ML estimates for real and hypothetical materials:

Crystal  Space group  System  Theory  Ionization energy [eV]
Ac$_4$La$_8$B$_6$Te$_{18}$O$_9$(101)  #1  from the bulk band edges  ML-r2SCAN  4.94